Surrogate-model predictions

With ML-predicted r²SCAN+rVV10, we obtain for MgCu2 (100) (Fd-3m)/BaNiO3 (11-20) (P63/mmc) (remark: this method failed a lab check: work of separation) a work of separation of 2.44 J/m².

Calculations on cubic Nb$_3$Au(110)/hexagonal Mn$_5$Ge$_3$(10-10) with ML-predicted r²SCAN+rVV10 yield a work of separation of 3.95 J/m².

Calculations on hexagonal LiPd(0001)/hexagonal VB$_2$(10-11) with ML-predicted r²SCAN+rVV10 yield a work of separation of 2.79 J/m².

Calculations on cubic Na(110)/orthorhombic InS(101) with ML-predicted r²SCAN+rVV10 (remark: this method failed a lab check: work of separation) yield a work of separation of 0.96 J/m².

With ML-predicted r²SCAN+rVV10, we obtain for Pnma BeAl2O4(100) on F-43m GaP(100) a work of separation of 1.87 J/m².

With ML-predicted r²SCAN+rVV10, we obtain for cubic ScNi$_2$(100)/monoclinic NbAs$_2$(20-1) a work of separation of 3.11 J/m².

With ML-predicted r²SCAN+rVV10, we obtain for CdSiAs2 (110) (I-42d)/RbLaS2 (10-11) (R-3m) a work of separation of 0.44 J/m².

With ML-predicted r²SCAN+rVV10, we obtain for Fd-3m YIr2(111) on P-31c Ti3O(0001) a work of separation of 4.38 J/m².

With ML-predicted r²SCAN+rVV10, we obtain for Fd-3m LaNi2(111) on F-43m InAs(111)A (remark: this method failed a lab check: work of separation) a work of separation of 2.48 J/m².

With ML-predicted r²SCAN+rVV10, we obtain for cubic NaBr(110)/cubic LiH(100) a work of separation of 0.24 J/m².

Calculations on orthorhombic GeS(100)/hexagonal CdS(10-10) with ML-predicted r²SCAN+rVV10 yield a work of separation of 0.4 J/m².

Calculations on Cmcm ZrSi2(001) on R-3m CaCN2(01-12) with ML-predicted r²SCAN+rVV10 (remark: this method failed a lab check: work of separation) yield a work of separation of 0.89 J/m².

With ML-predicted r²SCAN+rVV10, we obtain for P-6m2 WC(10-11) on Pbam Y4C5(010) a work of separation of 4.59 J/m².

With ML-predicted r²SCAN+rVV10, we obtain for tetragonal Pd$_4$S(100)/rhombohedral SrCN$_2$(01-12) (remark: this method failed a lab check: work of separation) a work of separation of 1.16 J/m².

With ML-predicted r²SCAN+rVV10, we obtain for tetragonal YSi$_2$(001)/orthorhombic CrB(010) a work of separation of 5.2 J/m².

Calculations on tetragonal V$_3$B$_2$(100)/rhombohedral Ba$_3$V$_2$O$_8$(01-15) with ML-predicted r²SCAN+rVV10 (remark: this method failed a lab check: work of separation) yield a work of separation of 2.16 J/m².

With ML-predicted r²SCAN+rVV10, we obtain for hexagonal Ti$_2$AlC(0001)/orthorhombic SrSi$_6$N$_8$(010) (remark: this method failed a lab check: work of separation) a work of separation of 3.63 J/m².

Calculations on cubic LuMg(100)/hexagonal TaB$_2$(0001) with ML-predicted r²SCAN+rVV10 yield a work of separation of 4.59 J/m².

With ML-predicted r²SCAN+rVV10, we obtain for P63/mmc Ti2AlN(0001) on Cmcm InI(111) (remark: this method failed a lab check: work of separation) a work of separation of 1.82 J/m².

Calculations on the anti-anatase-type Mo$_2$N(001)/Ru(0001) interface with ML-predicted r²SCAN+rVV10 (remark: this method has passed no lab check, and failed one on pairs that react) yield a work of separation of 4.15 J/m².

Calculations on rhombohedral Ni$_3$C(01-12)/cubic LaB$_6$(111) with ML-predicted r²SCAN+rVV10 yield a work of separation of 3.07 J/m².

With ML-predicted r²SCAN+rVV10, we obtain for hexagonal TiSe(10-10)/hexagonal TaSi$_2$(0001) a work of separation of 2.12 J/m².

With ML-predicted r²SCAN+rVV10, we obtain for tetragonal Pt$_2$Si(112)/tetragonal BaTiO$_3$(100) (remark: this method failed a lab check: work of separation) a work of separation of 1.31 J/m².

With ML-predicted r²SCAN+rVV10, we obtain for trigonal CaI$_2$(0001)/monoclinic As$_2$Te$_3$(001) a work of separation of 0.2 J/m².

Calculations on the WC-terminated ζ-Fe2N-type W$_2$C(110)/Ca(111) interface with ML-predicted r²SCAN+rVV10 (remark: this method has passed no lab check, and failed one on pairs that react) yield a work of separation of 2.75 J/m².

With ML-predicted r²SCAN+rVV10, we obtain for the O-terminated delafossite-type PtCoO$_2$(0001)/Ti(0001) interface (remark: this method has passed no lab check, and failed one on pairs that react) a work of separation of 6.8 J/m².

With ML-predicted r²SCAN+rVV10, we obtain for cubic Au(110)/cubic LaMg$_2$(111) a work of separation of 3.32 J/m².

Calculations on I-42m Zr3GeO8(001) on P212121 ZnO2H2(101) with ML-predicted r²SCAN+rVV10 yield a work of separation of 0.92 J/m².

Calculations on tetragonal Mo$_3$B$_2$(201)/cubic V$_3$Sn(110) with ML-predicted r²SCAN+rVV10 yield a work of separation of 5.45 J/m².

Calculations on monoclinic Ir$_4$Si$_5$(001)/hexagonal Lu(0001) with ML-predicted r²SCAN+rVV10 yield a work of separation of 4.23 J/m².

With ML-predicted r²SCAN+rVV10, we obtain for orthorhombic Y$_3$TaO$_7$(100)/cubic Na$_2$O(110) a work of separation of 1.3 J/m².

Calculations on tetragonal Rb$_2$HgO$_2$(001)/orthorhombic In$_4$Se$_3$(010) with ML-predicted r²SCAN+rVV10 yield a work of separation of 0.34 J/m².